Machine-learning estimates, not calculations

Compound & Theory & Remark & Work of separation [J/m²] \\
\hline
Fm-3m CoSi2(110) on P-3m1 Ag2F(01-11) & surrogate r²SCAN+rVV10 & - & 1.7 \\
Fm-3m Ar(110) on R-3m GeSb2Te4(0001) & surrogate r²SCAN+rVV10 & - & 0.1 \\
La(111) deposited on Ru-terminated RuSi(111) & surrogate r²SCAN+rVV10 & this method has passed no lab check, and failed one on pairs that react & 3.6 \\
TiCoSb(110) covered by Cu$_{2}$HgSiTe$_{4}$(110) & surrogate r²SCAN+rVV10 & - & 1.5 \\
cubic ZrO$_{2}$(111) covered by cubic GaN(111)A & surrogate r²SCAN+rVV10 & - & 2.1 \\
SrF$_{2}$(111) covered by Ir$_{4}$Si$_{5}$(10-1) & surrogate r²SCAN+rVV10 & this method failed a lab check: work of separation & 0.6 \\
PbSe(110) covered by HgF$_{2}$(110) & surrogate r²SCAN+rVV10 & - & 1 \\
InTaO$_{4}$(010) covered by PtS(101) & surrogate r²SCAN+rVV10 & - & 0.8 \\
GaAs(110) covered by Th(100) & surrogate r²SCAN+rVV10 & this method failed a lab check: work of separation & 2.1 \\
NbGa$_{3}$(101) covered by Fe$_{3}$Al$_{2}$Si$_{4}$(001) & surrogate r²SCAN+rVV10 & - & 3.2 \\
TiGa$_{3}$(112) covered by HfC(100) & surrogate r²SCAN+rVV10 & - & 2.1 \\
C2/m CuAl(11-2) on Pnma Pt2Ge3(100) & surrogate r²SCAN+rVV10 & - & 3.1 \\
Fm-3m Pd(100) on P63/mcm Hf5Al3N(10-10) & surrogate r²SCAN+rVV10 & - & 5.3 \\
Cmcm Fe3Al2Si4(021) on Fm-3m HfC(100) & surrogate r²SCAN+rVV10 & - & 2.7 \\
HgIn(01-12) covered by V(100) & surrogate r²SCAN+rVV10 & - & 2.8 \\
PdF$_{4}$(010) covered by CrB$_{4}$(001) & surrogate r²SCAN+rVV10 & this method failed a lab check: work of separation & 5.6 \\